- cubic Ni4Mg3As(110) in Im-3m, cubic: ML-RPBE adsorption energy of CO by RPBE -1.44 eV
- MgMn3Pd4 in Fmmm, (015) surface: an ML model of the study of adsorption in HSE06 (starting from r2SCAN's structures) adsorption energy of H by HSE06 -0.51 eV
- tetragonal Mo4TiN4(001) in I4/m, tetragonal: ML-RPBE adsorption energy of H by RPBE -0.25 eV
- tetragonal LaPtBi2(101) in P4/nmm, tetragonal: an ML model of the study of adsorption in HSE06+D4 (starting from r2SCAN's structures) adsorption energy of H by HSE06+D4 -0.41 eV
- monoclinic EuTa2S6(11-3) in P21/c, monoclinic: ML-RPBE adsorption energy of H by RPBE -0.01 eV
- cubic Mg3HgS4(111) in P-43m, cubic: ML-r²SCAN adsorption energy of NH3 by r2SCAN -1.29 eV
- tetragonal SnIn2Se4(110) in I-4, tetragonal: an ML model of the study of adsorption in HSE06+D4 (starting from r2SCAN+rVV10's structures) adsorption energy of O by HSE06+D4 1.54 eV
- monoclinic H5Te8(111) in C2/m, monoclinic: ML-r²SCAN adsorption energy of NH2 by r2SCAN 0.31 eV
- monoclinic lithium dichromate(110) in C2/c, monoclinic: an ML model of the study of adsorption in HSE06 (starting from r2SCAN's structures) adsorption energy of H by HSE06 -1.06 eV
- Cs3HSe2O8 in C2/m, (20-1) surface: an ML model of the study of adsorption in HSE06+D4 (starting from r2SCAN's structures) adsorption energy of H by HSE06+D4 0.71 eV
- rhombohedral SrHfAs2(10-14) in R-3m, rhombohedral: ML-RPBE adsorption energy of N by RPBE 0.79 eV
- MoCrC2 in Pmm2, (001) surface: an ML model of the study of adsorption in HSE06+D4 (starting from r2SCAN's structures) adsorption energy of H by HSE06+D4 -1.09 eV